1. Nb5GaO13 (space group Pmmn), (100) surface, from the bulk band edges: ML-DFT-HSE06 ionization energy 6.5 eV
2. (110) C2H10Tl2Ge4N2O12 surface (space group P-1), from the bulk band edges: ML-r²SCAN+rVV10 ionization energy 6.5 eV
3. (01-11) Ge2 O9 Sr3 Ti1 surface (space group P-3m1), from the bulk band edges: ML-DFT-HSE06 ionization energy 6.6 eV
4. (01-1) Cr(C4H6N8)(N3)2 surface (space group P-1), from the bulk band edges: ML-DFT-HSE06 ionization energy 6.0 eV
5. (0001) Mg1 O3 Ti1 surface (space group R-3), from the bulk band edges: ML-r²SCAN+U ionization energy 6.0 eV
6. (111) Ce1 O8 Te3 surface (space group Ia-3), from the bulk band edges: ML-r²SCAN+U ionization energy 6.9 eV
7. (011) C9H11CdClN6O surface (space group P-1), from the bulk band edges: ML-DFT-HSE06 ionization energy 6.9 eV
8. (20-1) As1 Mg1 surface (space group C2/m), from the bulk band edges: ML-r²SCAN+rVV10 ionization energy 3.8 eV
9. (101) Mg1 O5 Sn1 Zr1 surface (space group Pm), from the bulk band edges: ML-DFT-r2SCAN ionization energy 7.1 eV
10. (100) Bi1 Ca1 F1 O2 surface (space group P21/m), from the bulk band edges: ML-DFT-HSE06 ionization energy 6.2 eV
11. (101) Cr1 Cu1 O3 S1 Sr2 surface (space group P4/nmm), from the bulk band edges: ML-DFT-r2SCAN ionization energy 3.3 eV
12. (100) Ba1 Co1 O1 S1 surface (space group Cmcm), from the bulk band edges: ML-DFT-r2SCAN ionization energy 3.9 eV
13. RbCeTe2 (space group R-3m), (10-17) surface, from the bulk band edges: ML-DFT-r2SCAN ionization energy 3.6 eV
14. (001) C6 Fr2 K1 N6 Rh1 surface (space group P21/c), from the bulk band edges: ML-DFT-r2SCAN ionization energy 7.2 eV
15. (10-1) Bi1 Mg1 O3 surface (space group P21/c), from the bulk band edges: ML-DFT-r2SCAN ionization energy 5.6 eV
16. (100) Hf1 Na2 Te3 surface (space group C2/c), from the bulk band edges: ML-DFT-r2SCAN ionization energy 3.5 eV